Rough figures, taken from calculations and perturbed at random.

As for Si_Al or Si_Ga at the Al0.5Ga0.5As/GaAs(001) interface (1.56×10¹⁴ per cm²), the relative energy when substituting for Ga in the first Al0.5Ga0.5As atomic layer (main interface site = 0) with approximate r2SCAN comes out at 0.0 eV.
Approximate r2SCAN (Ansatz, relaxing) predicts the GB segregation energy E_seg per defect for the C-doped Mo Σ7(123) grain boundary (interstitial site 3) to be -1.27 eV.
At the approximate PBE0 level, the complex binding energy (isolated defects minus complex) for Hf_La^{1+} + H_i^{1+} ⇌ (Hf_La-H_i)^{2+} for the Hf_La–H_i complex in hexagonal lanthanum oxide is 0.41 eV.
The approximate r2SCAN prediction for the solute–vacancy binding energy Eb (Eb > 0 for attraction) of Al migration by the vacancy mechanism in Ni (Fm-3m, fcc, on Ni's site, paired with a vacancy of Ni) is about 0.1 eV.
In this work, the interfacial work of separation for P-3m1 Ta2C(0001) grown on F-43m NiMnSb(111) at the approximate r2SCAN+rVV10 level is about 3.99 J m-2.
[approximate r2SCAN with HSE06 band edges] The Schottky barrier height for electrons for Ti5Si3 on H-terminated diamond(001) (remark: this method failed its lab check) is 4.87 eV.
The approximate HSE06 metastable (3−/4−) defect level below the bottom of the conduction band for the point defect V_Zr in HZO (Pc, an ordered alloy) (remark: v_Zr can rearrange into a lower defect) is about 3.83 eV.
The approximate HSE06 result for the complex binding energy (isolated defects minus complex) for neutral pair from neutral constituents of the La_Al–Si_Al complex in α-alumina is about 0.37 eV.
The entry for P6_3mc BeO(10-10) contacted by P4/mmm TiAlN2(110) [rock salt (100)] (remark: this method failed a lab check: a barrier's change between two metals on one substrate) records the approximate r2SCAN+rVV10 with HSE06 band edges Schottky barrier height for electrons as about 3.92 eV.
The entry for the O_N–O_N complex in beta-silicon nitride (remark: the host may rearrange around O_N(0)) records the approximate HSE06 complex binding energy (isolated defects minus complex) for neutral pair from neutral constituents as 2.30 eV.
This section concerns diffusion of interstitial Sb in θ-alumina (C2/m, 5+ charge state), whose upper limit of the migration energy for three-dimensional diffusion in approximate r2SCAN is about 3.49 eV.
For the complex binding energy (isolated defects minus complex) for neutral pair from neutral constituents of the V_O–V_O complex in hexagonal germanium dioxide, approximate HSE06 yields about -0.4 eV.
Based on approximate r2SCAN, the migration barrier within the (0 0 1) plane for diffusion of interstitial He in rhombohedral yttrium oxyfluoride (R-3m, neutral charge state) is estimated at about 2.0 eV.
